Approximate values from a learned model (not simulated directly)

* a-SiO₂–La₂O₃ (99 mol% SiO₂, 1 mol% La₂O₃): ML-r2SCAN+rVV10 (remark: a learned potential made the glass) dens. 2.30 g/cm^3
* a-La$_{30.4}$Bi$_{9.6}$O$_{60}$: ML-r2SCAN+rVV10 (remark: a learned potential made the glass) dens. 6.73 g/cm^3
* amorphous La38Se45S17: ML-r2SCAN+rVV10 (remark: a learned potential made the glass) dens. 5.63 g/cm^3
* a-Si$_{24.2}$Mg$_{13.1}$B$_{2.4}$O$_{51.3}$N$_{9.1}$: ML-r2SCAN+rVV10 (remark: a learned potential made the glass) dens. 2.65 g/cm^3
* zirconium-silver-germanium metallic glass (71 at.% Zr, 6 at.% Ag and 23 at.% Ge): ML-r2SCAN+rVV10 (remark: a learned potential made the glass) dens. 6.72 g/cm^3
* amorphous Al93Zr7 oxide: ML-r2SCAN+rVV10 (remark: a learned potential made the glass) dens. 3.38 g/cm^3
* a-Al$_{39.4}$Zn$_{1.6}$O$_{55.4}$N$_{3.5}$: ML-r2SCAN+rVV10 (remark: a learned potential made the glass) dens. 3.24 g/cm^3
* a-Si$_{16.7}$Y$_{13.9}$Al$_{10.2}$O$_{38.5}$N$_{20.7}$: ML-r2SCAN+rVV10 (remark: a learned potential made the glass) dens. 3.81 g/cm^3
* a-Al$_{19.8}$Si$_{19.8}$O$_{42.2}$N$_{18.1}$: ML-r2SCAN+rVV10 (remark: a learned potential made the glass) dens. 2.89 g/cm^3
* a-B$_{24.3}$Ti$_{9.7}$Si$_{3.4}$O$_{62.6}$: ML-r2SCAN+rVV10 (remark: a learned potential made the glass) dens. 2.43 g/cm^3
* a-Al$_{15.8}$Te$_{11.1}$Hf$_{7.7}$La$_{3.8}$O$_{50.5}$N$_{11.1}$: ML-r2SCAN+rVV10 (remark: a learned potential made the glass) dens. 5.77 g/cm^3
* a-Y$_{13.5}$Al$_{11.2}$Hf$_{7.3}$La$_{6.6}$O$_{61.5}$: ML-r2SCAN+rVV10 (remark: a learned potential made the glass) dens. 5.79 g/cm^3
* a-La$_{18}$Sc$_{11.2}$Al$_{10.8}$O$_{60}$: ML-r2SCAN+rVV10 (remark: a learned potential made the glass) dens. 5.00 g/cm^3
* a-Se$_{9}$S: ML-r2SCAN+rVV10 (remark: a learned potential made the glass) dens. 3.98 g/cm^3
* amorphous Sb8Ge14S78: ML-r2SCAN+rVV10 (remark: a learned potential made the glass) dens. 2.68 g/cm^3
* tantalum-calcium-boron metallic glass (44 at.% Ta, 20 at.% Ca and 36 at.% B): ML-DFT (r2SCAN) (remark: a learned potential made the glass) dens. 8.59 g/cm^3
* a-Y$_{29.4}$Si$_{7.3}$Sr$_{6.5}$O$_{39.7}$N$_{17}$: ML-r2SCAN+rVV10 (remark: a learned potential made the glass) dens. 4.72 g/cm^3
* amorphous Ti37B41La22: ML-DFT (r2SCAN) (remark: a learned potential made the glass) dens. 5.16 g/cm^3
* amorphous germanium-selenium-sulfur (42 at.% Ge, 17 at.% Se and 41 at.% S): ML-r2SCAN+rVV10 (remark: a learned potential made the glass) dens. 3.69 g/cm^3
* amorphous Fe78Mo10Hf12: ML-DFT (r2SCAN) (remark: a learned potential made the glass) dens. 9.26 g/cm^3
* amorphous Co35Y31La19Zr15 oxide: ML-r2SCAN+rVV10 (remark: a learned potential made the glass) dens. 5.63 g/cm^3
* amorphous silicon-arsenic-tellurium-sulfur (14 at.% Si, 23 at.% As, 32 at.% Te and 31 at.% S): ML-r2SCAN+rVV10 (remark: a learned potential made the glass) dens. 3.90 g/cm^3
* amorphous La27As11Se62: ML-r2SCAN+rVV10 (remark: a learned potential made the glass) dens. 5.50 g/cm^3
* a-Zn$_{25.4}$Si$_{7.2}$Sn$_{6.4}$Ga$_{3.4}$O$_{57.6}$: ML-r2SCAN+rVV10 (remark: a learned potential made the glass) dens. 5.13 g/cm^3